compound & space group & functional & largest local moment [Bohr magnetons] \\
\hline
Hf2Th14MgCuNi14N32 & I4/mmm & ML-DFT-r2SCAN & 0.81 \\
ordered Cs0.5K1.5Ba2FeNb3O12 & #160 & ML-r²SCAN+U & 3.9 \\